scandium trialuminide–zinc selenide (001) interface
functional: ML-r2SCAN with HSE06 band edges
remark: this method failed a lab check
barrier height ΦBn: 0.67 eV

VCo2Ga–aluminum nitride (0001) interface
functional: ML-r2SCAN with HSE06 band edges
remark: this method failed a lab check
barrier height ΦBn: 2.33 eV

V3Pd–silicon (111) interface, with segregated In
functional: ML-r2SCAN with HSE06 band edges
remark: this method failed a lab check
barrier height ΦBn: 0.46 eV

AuCu–InGaAs2 (110) interface
functional: ML-r2SCAN with HSE06 band edges
remark: this method failed a lab check
barrier height ΦBn: 0.07 eV